Machine-learning estimates, not calculations

Task: estimate the ML-predicted r²SCAN+rVV10 result for the rhombohedral Ga₂O₃(01-12)/cubic ZrO₂(110) interface.
Answer: ideal work of separation 2 J m⁻²

Task: estimate the ML-predicted r²SCAN+rVV10 result for the Li(110)–tugarinovite-structured MoO₂(−101) interface (remark: this method has passed no lab check, and failed one on pairs that react).
Answer: ideal work of separation 2.4 J m⁻²

Q: What does ML-predicted r²SCAN+rVV10 give for the Mg(10-10)/HfH₂(101) interface?
A: The ideal work of separation is 1.7 J m⁻².

Q: What does ML-predicted r²SCAN+rVV10 give for the Ta₂Ni(101)/FeCo(110) interface?
A: The ideal work of separation is 5 J m⁻².

Task: estimate the ML-predicted r²SCAN+rVV10 result for P63/mmc Mg(0001) on I41/amd Sn(110).
Answer: ideal work of separation 1.3 J m⁻²

Task: estimate the ML-predicted r²SCAN+rVV10 result for the Ni₃Sn₄(001)/SrTiN₂(001) interface (remark: this method failed a lab check: work of separation).
Answer: ideal work of separation 0.9 J m⁻²

Task: estimate the ML-predicted r²SCAN+rVV10 result for the Ga(010)–FeB-structured TiSi(210) interface (remark: this method has passed no lab check, and failed one on pairs that react).
Answer: ideal work of separation 2 J m⁻²

Task: estimate the ML-predicted r²SCAN+rVV10 result for the MnPt(001)/ZrCl₂(0001) interface (remark: this method failed a lab check: work of separation).
Answer: ideal work of separation 0.4 J m⁻²

Task: estimate the ML-predicted r²SCAN+rVV10 result for the KAlF₄(102)/monoclinic HfZrO₄(102) [ferroelectric hafnia (210)] interface.
Answer: ideal work of separation 0.8 J m⁻²

Q: What does ML-predicted r²SCAN+rVV10 give for the Cu(100)/TaRuSb(110) interface (remark: this method failed a lab check: work of separation)?
A: The ideal work of separation is 3.2 J m⁻².

Q: What does ML-predicted r²SCAN+rVV10 give for the LaZn₅(11-21)/SrS(100) interface (remark: this method failed a lab check: work of separation)?
A: The ideal work of separation is 0.7 J m⁻².

Task: estimate the ML-predicted r²SCAN+rVV10 result for P41212 TeO2(101) on Pnma Ca2Si(100).
Answer: ideal work of separation 2.6 J m⁻²

Q: What does ML-predicted r²SCAN+rVV10 give for P42/mnm CrO2(101) on P63/mcm Nb5N6(0001)?
A: The ideal work of separation is 3.5 J m⁻².

Q: What does ML-predicted r²SCAN+rVV10 give for Pbcn V2C(010) on Pmmn CuTe(001)?
A: The ideal work of separation is 1.7 J m⁻².

Task: estimate the ML-predicted r²SCAN+rVV10 result for the NbAs₂(001)/MgBr₂(0001) interface (remark: this method failed a lab check: work of separation).
Answer: ideal work of separation 0.3 J m⁻²

Q: What does ML-predicted r²SCAN+rVV10 give for the TiN(100)/PbZrO₃(011) interface (remark: this method failed a lab check: work of separation)?
A: The ideal work of separation is 1 J m⁻².

Q: What does ML-predicted r²SCAN+rVV10 give for the CrB₄(101)/TmOI(001) interface (remark: this method failed a lab check: work of separation)?
A: The ideal work of separation is 0.6 J m⁻².

Task: estimate the ML-predicted r²SCAN+rVV10 result for R-3m Pt3Te4(0001) on R-3 MgPSe3(0001) (remark: this method failed a lab check: work of separation).
Answer: ideal work of separation 0.3 J m⁻²

Task: estimate the ML-predicted r²SCAN+rVV10 result for the Rb₂Se₃(010)/Zn₃P₂(001) interface.
Answer: ideal work of separation 0.7 J m⁻²

Q: What does ML-predicted r²SCAN+rVV10 give for the TiN(001)–rock salt-structured KBr(001) interface (remark: this method failed a lab check: a work of adhesion's change between two substrates)?
A: The ideal work of separation is 0.3 J m⁻².

Task: estimate the ML-predicted r²SCAN+rVV10 result for the CoSn(20-21)/TiSi(210) interface.
Answer: ideal work of separation 2.6 J m⁻²

Q: What does ML-predicted r²SCAN+rVV10 give for the Ti₂InN(10-10)/hexagonal NbN(10-10) interface?
A: The ideal work of separation is 2.2 J m⁻².

Q: What does ML-predicted r²SCAN+rVV10 give for I4/mcm W2B(101) on F-43m AlSb(110) (remark: this method failed a lab check: work of separation)?
A: The ideal work of separation is 2.6 J m⁻².

Task: estimate the ML-predicted r²SCAN+rVV10 result for I4/mmm Ba2ZrS4(001) on Fm-3m Cs2TeBr6(100).
Answer: ideal work of separation 0.2 J m⁻²

Q: What does ML-predicted r²SCAN+rVV10 give for I-42d CuInSe2(110) on Fd-3m MgAl2O4(110)?
A: The ideal work of separation is 0.9 J m⁻².

Q: What does ML-predicted r²SCAN+rVV10 give for the Ta₂Si(101)/Fe₃C(110) interface?
A: The ideal work of separation is 4 J m⁻².

Task: estimate the ML-predicted r²SCAN+rVV10 result for the LaRh₂(110)/WS₂(0001) interface (remark: this method failed a lab check: work of separation).
Answer: ideal work of separation 1.3 J m⁻²

Q: What does ML-predicted r²SCAN+rVV10 give for R-3m CuRhO2(11-20) on R-3m CuInO2(01-12)?
A: The ideal work of separation is 1.3 J m⁻².

Q: What does ML-predicted r²SCAN+rVV10 give for the Sn(110)/TlI(111) interface (remark: this method failed a lab check: work of separation)?
A: The ideal work of separation is 0.3 J m⁻².

Task: estimate the ML-predicted r²SCAN+rVV10 result for Pnma ZrPtGe(100) on Fm-3m Co2FeAl(100).
Answer: ideal work of separation 4.3 J m⁻²

Task: estimate the ML-predicted r²SCAN+rVV10 result for the Ni(111)–anti-anatase-structured Mo₂N(101) interface (remark: this method has passed no lab check, and failed one on pairs that react).
Answer: ideal work of separation 3.7 J m⁻²

Q: What does ML-predicted r²SCAN+rVV10 give for the Co₂MnSn(100)/BaZrN₂(001) interface (remark: this method failed a lab check: work of separation)?
A: The ideal work of separation is 1.5 J m⁻².